Estimates, from a fitted model

For each compound: ML-estimated forbidden gap [electron-volts]; ML-estimated melting point [K]; ML-estimated microhardness [GPa]; ML-estimated heat of formation [eV/atom]; ML-estimated shear modulus [GPa]
Cr2MgSe4 = 1.4 1500 3.4 -0.9 27
MnCdP3Cl = 1.4 1100 4.1 -0.53 31
Cs2ZnBi2O5 (space group Pnma, #62) = 3.0 1100 2.7 -1.5 17
Lu0.99Ce0.01PO4 = 8.7 2000 8 -3.4 72
La0.81Y0.19H3 = 2.1 1300 4.8 -0.61 43
Y3AgS5 = 2.5 1800 2.9 -2.0 26
Ca9Ga7P13 = 1.6 1600 5.6 -1.0 36
Cu1.05Ag0.95ZnCrS4 = 1.5 1300 2.8 -0.62 24
CuRh0.94Cr0.06O2 (space group R-3m, #166) = 2.0 1700 6.5 -0.9 47
KSmP2S6 = 2.8 1100 2.1 -1.2 14
Ge2Pd3S8 = 2.1 980 2.1 -0.41 13
Hg3As0.94P0.06S4Br (space group P6_3mc, #186) = 2.4 810 0.9 -0.30 15
Li3VS4 = 2.2 1000 1.8 -1.2 10
ZnW0.1Mo0.9O4 = 3.6 1300 4.9 -2.0 32
CuHg2InS4 = 0.8 1100 1.3 -0.41 20
Li0.97Cu1.03ZnSnS4 = 1.8 1200 2.9 -0.8 25